{"compound": "Ba5Ta4O15(0001) [P-3m1] with a PtIn2(110) [Fm-3m] overlayer", "method": "ML-r2SCAN+rVV10 with HSE06 band edges", "remark": "this method failed a lab check", "electron barrier height [eV]": 0.87}
{"compound": "SrTl4O7", "space_group": "C2/c", "system": "Sr migration by the vacancy mechanism, charge: 2, path: the easiest", "method": "ML-r2SCAN on a learned potential's paths", "migration energy barrier [eV]": 2.73}
{"compound": "LiGe2N3", "space_group": "Cmc2_1", "method": "ML-r2SCAN", "hole effective mass mp* [m_0]": 1.91}
{"compound": "a-B0.93Ga0.07O1.5", "method": "ML-r2SCAN+rVV10", "remark": "a learned potential made the glass", "energy of formation ΔEf [eV/atom]": -2.53}
{"compound": "Hf4SbAs3O2", "space_group": "Fdd2", "system": "Vac_As^0 defect, As-rich", "method": "ML-r2SCAN", "formation enthalpy [eV]": 2.96}
{"compound": "Ni4Pd3Ag2", "space_group": "C2/m", "method": "ML-r2SCAN", "free-carrier plasma frequency [eV]": 4.99}
{"compound": "a-Se54As40Sb6", "method": "ML-HSE06", "remark": "a learned potential made the glass", "predicted energy gap excluding band tails [eV]": 2.08}
{"compound": "HgCdSbCl", "space_group": "Pmma", "method": "ML-HSE06", "predicted bandgap [eV]": 1.43}
{"compound": "Rb2Zr4MnCrO2F18", "space_group": "Pc", "method": "ML-r2SCAN+U+rVV10", "electron effective mass m* [m_0]": 37}
{"compound": "BaMg3(100) surface", "space_group": "Cmcm", "method": "an ML model of the study of adsorption in HSE06+D4 (starting from r2SCAN's structures)", "adsorption energy of hydrogen from HSE06 with the D4 dispersion correction [eV]": -0.59}
{"compound": "ScTiRu2", "space_group": "Fm-3m", "method": "ML-r2SCAN", "free-carrier plasma frequency [eV]": 6.05}
{"compound": "a-Ge29Sb27Te26Se18", "method": "ML-r2SCAN with HSE06's shift", "remark": "a learned potential made the glass; this method failed a lab check", "predicted band gap energy by the Tauc method [eV]": 0.48}
{"compound": "TiSe2–HfSe2 monolayer interface", "method": "ML-r2SCAN+rVV10 with HSE06 band edges", "remark": "this method failed a lab check", "electron barrier height [eV]": 0.66}
{"compound": "KNdS2", "space_group": "R-3m", "method": "ML-r2SCAN+rVV10", "remark": "without LO-TO splitting", "highest phonon wavenumber at q = 0 (without LO–TO splitting) [cm-1]": 262}
{"compound": "Mn3FeS6", "space_group": "P1", "method": "ML-r2SCAN+rVV10", "ΔEf [eV/atom]": -0.76}
{"compound": "Nb16Se31", "space_group": "R3m", "method": "ML-DD-RSH-CAM with spin-orbit coupling", "predicted bandgap [eV]": 0.33}
{"compound": "BiHf3N2", "space_group": "P6_3/mmc", "method": "ML-r2SCAN", "ΔEf [eV/atom]": -1.21}
{"compound": "Mo49Cu26B25 amorphous alloy", "method": "ML-r2SCAN", "remark": "a learned potential made the glass; the modulus is about 15% above a fully relaxed glass's", "Young's modulus E [GPa]": 188}
{"compound": "BaMn(AsO4)2", "space_group": "R-3c", "method": "ML-r2SCAN+U", "K0 [GPa]": 75}
{"compound": "LiScIn2Cl6", "space_group": "Fm-3m", "method": "ML-r2SCAN+rVV10", "hole effective mass mp* [m_0]": 1.27}
{"compound": "Os/amorphous HfSiO4 stack, with 2 O/nm² at the interface", "method": "ML-r2SCAN", "remark": "a learned potential made the glass; this method failed a lab check", "Φm,eff [eV]": 5.03}
{"compound": "YMo", "space_group": "Pm-3m", "system": "Vac_Mo^0 defect, Mo-rich", "method": "ML-r2SCAN", "formation enthalpy [eV]": 0.20}
{"compound": "Hg2CdS3", "space_group": "P3m1", "method": "ML-r2SCAN", "K0 [GPa]": 59}
{"compound": "Ca2TiSnSi2O10", "space_group": "P-1", "system": "Co_Sn defect, in the growth that favours it most", "method": "ML-r2SCAN with HSE06 band edges", "remark": "further charges may be stable", "energy of defect formation with the Fermi level at the gap centre [eV]": 1.03}